Calculated results with some random noise added

With approximate HSE06, we obtain for Mg replacing a Zn atom next to a V_O vacancy in crystalline InGaZnO4, with Ga and Zn ordered in rows a +2/0 level relative to the VBM of 3.27 eV.
With approximate HSE06, we obtain for a complex of Au occupying one Si site and the Al-on-Si substitution at nearest-neighbour separation in silicon a (+1/0) level measured from the valence band maximum of 0.28 eV.
With approximate HSE06, we obtain for the Zr_La-O_i complex in hexagonal La2O3 (remark: the host may rearrange around Zr_La–O_i(-3)) a transition level above valence band (-1/-3) of 5.28 eV.
Calculations on the La-on-Hf substitution and the Ti-on-Hf substitution side by side in HfSiO4 in I41/amd with approximate HSE06 yield a +1/0 level, VBM-referenced of -0.09 eV.
Calculations on a complex of As in place of one Ga atom and Sn replacing a Ga atom in ZB GaAs with approximate HSE06 yield a transition level for +2/+1 relative to the VBM of 0.4 eV.
Calculations on F on O's site next to Ti on Al's site in α-Al2O3 with approximate HSE06 yield a +2/+1 ionization level above the VBM of 3.58 eV.
With approximate HSE06, we obtain for a C_N substitution paired with a Ca atom occupying an Al site in wurtzite AlN a 0/-1 thermodynamic level (from VBM) of 0.95 eV.
With approximate HSE06, we obtain for one Hf atom in place of a host Ga atom as a nearest neighbour of the Be_Ga substitutional defect in β-Ga2O3 in C2/m a transition level above valence band (+1/0) of 1.08 eV.